# Values estimated by a neural network for known or invented materials

When Li2YON (space group P3m1, No. 156) is calculated with ML-r2SCAN meta-GGA, the electronic permittivity is 4.69.
We ran ML-r2SCAN+U and HSE06 on AgCaFeF6 (space group C2/c) and found that its electronic permittivity is 2.35.
We ran ML-r2SCAN meta-GGA on KNa2RhH6 (space group P-1) and found that its electronic permittivity by r2SCAN is 3.06.
We ran ML-r2SCAN meta-GGA on Sc6UO12 (space group R-3, No. 148) and found that its electronic permittivity by r2SCAN is 4.63.